Estimated by a model fitted to DFT

[estimated r2SCAN+rVV10] Li(110) on C(001) (diamond structure) (remark: this method failed its lab check): interfacial work of separation = 2.6 J/m²
[estimated r2SCAN+rVV10] Pm-3m Ti3AlN(111) on Pnma PdSi(011): interfacial work of separation = 3.3 J/m²
[estimated r2SCAN+rVV10] PtGe(001) deposited on NdZn(110): interfacial work of separation = 2.53 J/m²
[estimated r2SCAN+rVV10] Pnma Pt3Ge2(001) on P63/mmc NiSb(10-11): interfacial work of separation = 2.04 J/m²